compound; theory; γ_int [J m-2]
LaSi2 on GaN(000-1); ML-DFT-r2SCAN; 0.49
CdSe(101̄0) contacted by ZrW₂; ML-DFT-r2SCAN; 0.43
CdTe(110) contacted by V₃Si; ML-DFT-r2SCAN; 1.30
c-BN(110) contacted by YRh; ML-DFT-r2SCAN; 2.80
CdSe(0001) contacted by V; ML-DFT-r2SCAN; 0.01
CdTe(110) contacted by IrSn₂; ML-DFT-r2SCAN; 0.82
In₂AsP(001) contacted by HfIr₃; ML-DFT-r2SCAN; 0.63
BP(001) contacted by ScNi₂Ga; ML-DFT-r2SCAN; 0.57
AlGaN₂(0001) contacted by PtAl₂; ML-DFT-r2SCAN; 1.21
TaRu on AlGaN2(0001); ML-DFT-r2SCAN; 1.09
β-Ga₂O₃(001) contacted by Mo₈P₅; ML-DFT-r2SCAN; 1.52
InGaP₂(001) contacted by YGa₂; ML-DFT-r2SCAN; -0.06
GaAs(110) contacted by MoP; ML-DFT-r2SCAN; 1.42
Sc5Sn3 on BeTe(110); ML-DFT-r2SCAN; -0.33
6H-SiC(0001) contacted by MgY; ML-DFT-r2SCAN; 0.96
ZrCu5 on InP(110); ML-DFT-r2SCAN; 0.37